Values estimated by a neural network for real and hypothetical materials:

Calculations on Ti3Cu4 on N-terminated diamond(110) with ML-r²SCAN yield an energy per unit interface area of 3.95 J m⁻².
With ML-r²SCAN, we obtain for F-terminated diamond(001) with a TiCu overlayer an energy per unit interface area of -2.45 J m⁻².